Surrogate-model predictions

- Ag (111)/NaHoS2 (10-11): ML-r²SCAN+rVV10 (remark: this method failed a lab check: work of separation) work of separation (WoS) 0.8 J/m²
- P42/mnm IrO2(100) on I4/mmm WSi2(110): ML-r²SCAN+rVV10 work of separation (WoS) 3.4 J/m²
- LuIr2 (110)/CaTi2O4 (001): ML-r²SCAN+rVV10 work of separation (WoS) 2.2 J/m²
- NiSi2 (111)/Sc2C (0001): ML-r²SCAN+rVV10 work of separation (WoS) 3.2 J/m²
- P6/mmm BaAg5(0001) on Im-3m Li(111): ML-r²SCAN+rVV10 work of separation (WoS) 1.7 J/m²
- V3Si (110)/LaPd3 (110): ML-r²SCAN+rVV10 work of separation (WoS) 4.3 J/m²
- LiTaO3 (10−10) with a Ti (0001) overlayer: ML-r²SCAN+rVV10 (remark: this method failed a lab check: a work of adhesion's change between two substrates) interfacial cleavage energy 2.8 J/m²
- CrB (010)/Nb5N6 (10-10): ML-r²SCAN+rVV10 work of separation (WoS) 4.1 J/m²
- Au (100)/TiSi (001): ML-r²SCAN+rVV10 work of separation (WoS) 2.7 J/m²
- YGe (001)/LaScO3 (001): ML-r²SCAN+rVV10 (remark: this method failed a lab check: work of separation) work of separation (WoS) 1.6 J/m²
- rhombohedral Al2O3 (0001)/BaMg2Bi2 (0001): ML-r²SCAN+rVV10 work of separation (WoS) 1.9 J/m²
- Nb5N6 (0001)/VIr3 (111): ML-r²SCAN+rVV10 work of separation (WoS) 2.9 J/m²